Rough figures, taken from calculations and perturbed at random.

The value we adopt for the approximate HSE shift of the VBO and CBO (InAs − GaSb) of interfacial Ga-site Sc in the InAs/GaSb(001) heterostructure (1.33×10¹⁴ atoms/cm²) is about 0.0 eV.
For the shift of the VBO and CBO (AlAs − GaAs) for Bi in place of As at the interface of AlAs on GaAs(001) (0.78×10¹⁴ per cm²), the approximate r²SCAN value is 0.0 eV.
The approximate HSE shift in band alignment of Si0.75Ge0.25 with respect to silicon for Sn in place of Ge or Si at the interface of Si0.75Ge0.25 on Si(001) (1.69×10¹⁴ per cm²) (remark: the alloy is an ordered stand-in) is about 0.01 eV.
Approximate HSE puts the shift in band alignment of Si0.75Ge0.25 with respect to silicon for N in place of Ge or Si at the interface of Si0.75Ge0.25 on Si(110) (1.19×10¹⁴ per cm²) (remark: another sort of site lies lower; the alloy is an ordered stand-in) at about 0.00 eV.
For a system consisting of interfacial As-site Sb in the Al0.5Ga0.5As/GaAs(001) heterostructure (0.78×10¹⁴ atoms/cm²), the approximate r²SCAN shift of the VBO and CBO (Al0.5Ga0.5As − GaAs) is about 0.02 eV.
Next is interfacial As-site N in the AlAs/GaAs(001) heterostructure (0.78×10¹⁴ atoms/cm²), where approximate r²SCAN puts the shift of the VBO and CBO (AlAs − GaAs) at 0.00 eV.
We consider interfacial P-site Sb in the In0.5Al0.5P/In0.5Ga0.5P(001) heterostructure (0.78×10¹⁴ atoms/cm²), for which the approximate r²SCAN shift of the VBO and CBO (In0.5Al0.5P − In0.5Ga0.5P) is -0.04 eV.
Method: approximate HSE; property: shift in band alignment of Si0.5Ge0.5 with respect to silicon; structure: interstitial oxygen at the interface of Si0.5Ge0.5 grown on (111)-oriented silicon (1.95×10¹⁴ atoms/cm²) (remark: the alloy is an ordered stand-in); value: 0.0 eV.
For interfacial N-site Sb in the AlN/GaN(0001) heterostructure (0.71×10¹⁴ atoms/cm²), approximate r²SCAN gives the shift of the VBO and CBO (AlN − GaN) as about -0.05 eV.
The shift of the VBO and CBO (In0.5Ga0.5As − InP) obtained with approximate HSE for B replacing Ga or In at the interface of In0.5Ga0.5As grown on InP(001) (1.43×10¹⁴ atoms/cm²) is -0.01 eV.
Density functional theory with approximate HSE puts the shift of the VBO and CBO (Al0.25Ga0.75N − GaN) for interfacial N-site Sb in the Al0.25Ga0.75N/GaN(0001) heterostructure (2.85×10¹⁴ atoms/cm²) at -0.12 eV.
Using approximate HSE, we find that the shift of the VBO and CBO (AlN − GaN) for H as an interstitial at the interface of AlN on GaN(0001) (2.85×10¹⁴ per cm²) is -0.2 eV.
Approximate HSE puts the shift in band alignment of GaAs with respect to germanium for interstitial oxygen at the interface of GaAs grown on (001)-oriented germanium (1.55×10¹⁴ atoms/cm²) (remark: a nearly equal site gives another shift) at about 0.07 eV.
For interfacial As-site O in the AlAs/GaAs(001) heterostructure (1.56×10¹⁴ atoms/cm²) (remark: a nearly equal site gives another shift), we find the approximate r²SCAN shift of the VBO and CBO (AlAs − GaAs) to be 0.04 eV.
Approximate r²SCAN predicts the shift in band alignment of GaAs with respect to germanium for GaAs on Ge(001) with S incorporated on Ge sites at the interface (1.55×10¹⁴ atoms/cm²) to be 0.4 eV.
In this work, the shift in band alignment of GaP with respect to silicon for GaP on Si(001) with Pb incorporated on Si sites at the interface (1.69×10¹⁴ atoms/cm²) at the approximate HSE level is 0.12 eV.
